Machine-learning estimates, not calculations

Formula; System; Theory; Complex binding energy, Ca_Al(0) + Mn_i(+4) → Ca_Al–Mn_i(+4) [eV]
alpha-Al2O3; Ca atom occupying an Al site next to a Mn_i interstitial; ML-estimated HSE06; 1.16